Machine-learning estimates (not calculations).

[ML-r2SCAN+rVV10 with HSE06 band edges] cubic GaP(110) covered by hexagonal NiAs(10-10) (remark: this method failed a lab check): electron barrier = 1.29 eV
[ML-r2SCAN+rVV10 with HSE06 band edges] emplectite BiCuS₂(001) covered by β-Ta₂N(10-10) (remark: this method failed a lab check): electron barrier = 0.16 eV
[ML-r2SCAN+rVV10 with HSE06 band edges] I4/mmm In(110) on Fm-3m MgS(100) (remark: this method failed a lab check): electron barrier = 1.69 eV
[ML-r2SCAN+rVV10 with HSE06 band edges] emplectite BiCuS₂(001) covered by hexagonal WC(10-10) (remark: this method failed a lab check): electron barrier = 0.23 eV
[ML-r2SCAN+rVV10 with HSE06 band edges] rhombohedral BiAlO₃(11-20) covered by cubic Nb₃Ge(110) (remark: this method failed a lab check): electron barrier = 0.82 eV
[ML-r2SCAN+rVV10 with HSE06 band edges] Fm-3m TbTe(100) on F-43m LuNiSb(110) (remark: this method failed a lab check; 4f levels left out): electron barrier = 0.28 eV
[ML-r2SCAN+rVV10 with HSE06 band edges] cubic AlAs(100) covered by NaTl-type LiGa(110) (remark: this method failed a lab check): electron barrier = 0.87 eV
[ML-r2SCAN+rVV10 with HSE06 band edges] thortveitite-type Lu₂Si₂O₇(010) covered by cubic Fe(110), fit 3 (remark: this method failed a lab check): electron barrier = 2.56 eV
[ML-r2SCAN+rVV10 with HSE06 band edges] hexagonal CaTa₄O₁₁(10-12) covered by α-MoB(001) (remark: this method failed a lab check): electron barrier = 1.58 eV
[ML-r2SCAN+rVV10 with HSE06 band edges] Pm-3n Mo3Si(111) on P2/c LuTaO4(010) (remark: this method failed a lab check): electron barrier = 0.89 eV
[ML-r2SCAN+rVV10 with HSE06 band edges] rhombohedral MgPdF₆(0001) covered by α-W(110) (remark: this method failed a lab check): electron barrier = 0.79 eV
[ML-r2SCAN+rVV10 with HSE06 band edges] tetragonal Ba₂ZnN₂(110) covered by cubic YPd₃(111), fit 4 (remark: this method failed a lab check): electron barrier = -0.02 eV
[ML-r2SCAN+rVV10 with HSE06 band edges] Pnma Cr3C(010) on F-43m BAs(111)A, fit 4 (remark: this method failed a lab check): electron barrier = 1.05 eV
[ML-r2SCAN+rVV10 with HSE06 band edges] orthorhombic InS(010) covered by cubic NiAl(110) (remark: this method failed a lab check): electron barrier = 0.73 eV
[ML-r2SCAN+rVV10 with HSE06 band edges] cubic KBr(100) covered by α-Al(111) (remark: this method failed a lab check): electron barrier = 2.40 eV
[ML-r2SCAN+rVV10 with HSE06 band edges] orthorhombic Ba₃P₄(100) covered by hexagonal NbN(10-11) (remark: this method failed a lab check): electron barrier = 0.34 eV